Estimates, from a fitted model

Columns: ML-estimated highest optical phonon frequency [cm⁻¹]; ML-estimated enthalpy of formation from the elements [eV/atom]; ML-estimated thermal conductivity k [W/(m K)]
Ho7Ti4P3O26 is 1000 -3.49 2.45
La3NdSnO8 is 640 -3.40 1.67
LuCl0.7H1.3 is 1200 -1.25 8.8
CsCl2 is 320 -1.56 0.63
In0.11Sn0.89 is 130 -0.05 28.8
Cu7Ta2Mo2O18 is 940 -1.66 1.90
Sr3Ta2BeO9 is 920 -3.29 2.55
NbTlGe3O9 is 990 -2.01 1.86
Na2Mn3CoO8 is 660 -1.90 3.24
As3Y5 is 230 -1.38 3.29
CaNi2O5 is 710 -1.47 7.7
Ba2CuSeO6 is 810 -2.00 1.93
SiSnO4 is 1000 -2.50 19.6
BaPr2CoO5 is 690 -2.99 1.84
CaAlGeH is 1200 -0.50 4.33
CaZn2Sb1.9As0.1 is 210 -0.54 2.19
Cl2O5 is 1200 -0.03 2.20
Sr3La3Co4TeO16 is 710 -2.51 2.08
Sr2Cr1.83Re0.17O6 is 720 -2.69 3.27
Eu5Cl4 is 170 -1.96 1.26
Cs2LiMnAs6C6 is 1400 0.23 2.05
SrZn2Se3 is 240 -1.32 1.46
BeCa2N10Zr6 is 800 -1.73 4.59
Rb2PtI4 is 180 -1.08 0.67
Cs2LiSmCl6 is 270 -2.49 0.64
Co3N is 610 0.03 6.7
Ir25MnO39 is 700 -0.76 15.9
Nd2Se3O9 is 860 -2.09 1.61
Ba5CaO6 is 330 -2.92 1.36
Sr2FeReO6 is 720 -2.42 2.91
KTa3 is 220 0.25 18.1
Li12Ca2La4Te3S23 is 440 -1.41 0.91